crystal; space group; system; functional; remark; result
arsenic(III) sulfide; P2₁/c, monoclinic; N dopant on a S site; ML-DFT-HSE06; further charges may be stable; acceptor ionization energy (−/0) 0.82 eV
magnesium tantalate (100) (P4₂/mnm) on top of barium titanate (110) (P4mm), coincidence cell 2; -; -; ML-r2SCAN+rVV10 with HSE06 band edges; -; VBO (MgTa₂O₆ relative to BaTiO₃) -0.25 eV
CoCuSiO₄; P31m, trigonal; -; ML-DFT-HSE06; -; predicted band gap 2.20 eV
Co₆Hf₅Zr; Immm, orthorhombic; -; ML-DFT-r2SCAN; -; ħω_p 4.00 eV
bilayer PbAs2Se4; -; -; ML-r2SCAN+rVV10; this method failed a lab check; interlayer separation energy 0.323 J/m²
melt-quenched amorphous As₅₃Te₃₀Ge₁₇; -; -; ML-r2SCAN+rVV10; a learned potential made the glass; ΔE_form 0.10 eV per atom
PdLaO₃; R-3c, rhombohedral; -; ML-DFT-r2SCAN; -; ħω_p 3.12 eV
magnesium diboride (10-11) (P6/mmm) on a carbon(111) (Fd-3m) substrate; -; -; ML-r2SCAN+rVV10 with HSE06 band edges; this method failed a lab check; n-type barrier height 4.34 eV
Mo₈W₃Ta(131) slab; Cmmm, orthorhombic; -; ML-DFT-r2SCAN; -; surface energy per unit area 3.23 J/m²
NiHf₂As₂; Immm, orthorhombic; neutral missing Hf atom, Hf-rich regime; ML-DFT-r2SCAN; -; energy of formation 2.14 eV
ZnCdSe (Zn content 18.75%)/GaAsSb (Sb content 37.5%) interface on InP(110); -; -; ML-HSE06 with spin–orbit coupling; this method failed a lab check; CBO (GaAs₀.₆₂₅Sb₀.₃₇₅ relative to Zn₀.₁₈₇₅Cd₀.₈₁₂₅Se) 0.26 eV
amorphous As16Se59Te25; -; -; ML-r2SCAN+rVV10; a learned potential made the glass; Young's modulus 15.3 GPa
LiLaTe2; I-42d; -; ML-DFT-r2SCAN; -; r2SCAN-BTE orientationally averaged lattice thermal conductivity at 300 K in the isotopically pure limit 1.40 W/m·K
ZrTaAs2; Pnma; (103) surface; ML-DFT-r2SCAN; -; surface energy per unit area 1.42 J/m²
InAsSe; Pnma, orthorhombic; -; ML-r2SCAN+rVV10; -; predicted band gap 0.93 eV
Bi₂CaBa₂; Cmc2₁, orthorhombic; Nd dopant on a Ca site, at the allowed chemical potentials that minimize its formation energy; ML-r2SCAN+rVV10 with HSE06 band edges; further charges may be stable; defect formation energy at mid-gap 0.57 eV
CdSb₂S₄; Fd-3m, cubic; -; ML-DFT-HSE06; -; electronic dielectric constant 8.9
Co₂HfO; I-43d, cubic; -; ML-DFT-r2SCAN; -; bulk elastic modulus 187 GPa
Ti5TaSb2; P-4m2; (210) surface; ML-DFT-r2SCAN; -; WF 3.81 eV
Cr₂Nb; Fd-3m, cubic; -; ML-DFT-r2SCAN; -; electron-phonon resistivity at 300 K 54 uOhm cm
barium telluride (100) (Fm-3m) on top of copper indium diselenide (110) (I-42d); -; -; ML-r2SCAN+rVV10 with HSE06 band edges; -; VBO (BaTe relative to CuInSe₂) -0.26 eV
boron phosphide (001)/hafnium nitride interface; -; -; ML-DFT-r2SCAN; -; γ_int 1.00 J/m²
melt-quenched amorphous Si₀.₇₈Y₀.₁₆Zr₀.₀₆O₀.₉N₀.₆₈; -; -; ML-r2SCAN with HSE06's shift; "a learned potential made the glass; this method failed a lab check"; predicted Tauc band gap 4.16 eV
Rb2PuTa3O12; R-3m; -; ML-DFT-r2SCAN; -; formation energy per atom -2.79 eV per atom
Mo3Ge2; P-1; -; ML-PBEsol with spin–orbit coupling; -; electron-phonon resistivity at 300 K 92 uOhm cm
Nb₂Sr₃Mg₂; R3m, rhombohedral; -; ML-DFT-r2SCAN; -; bulk elastic modulus 27.6 GPa
In₂ZnBa₂N₂(110) slab; P2₁/m, monoclinic; -; ML-DFT-r2SCAN; -; WF 2.79 eV
OsCe₂; Fm-3m, cubic; -; ML-r2SCAN+rVV10; -; predicted band gap 0.00 eV
zinc gallate (100) (Fd-3m) on top of Rb₂HgO₂(001) (I4/mmm), coincidence cell 2; -; -; ML-r2SCAN+rVV10 with HSE06 band edges; -; VBO (ZnGa₂O₄ relative to Rb₂HgO₂) -1.85 eV
BaCrO4; Pnma; -; ML-DFT-r2SCAN; without LO-TO splitting; top zone-centre optical mode 974 cm^-1
Cu₃Zn₉Y; C2/m, monoclinic; -; ML-DFT-r2SCAN; -; predicted band gap 0.00 eV
EuMgGe; Pnma; neutral Ge vacancy, Ge-rich; ML-DFT-r2SCAN; -; energy of formation 2.74 eV